compound  space group  case  method  result
Sb2S3  R-3m  Sb and S on each other's sites, charge: 0  ML-r²SCAN+rVV10  energy to exchange two nearby atoms 1.8 eV
LaBiC2Cl  P63/mmc, #194  -  ML-r²SCAN  plasma frequency 4.0 eV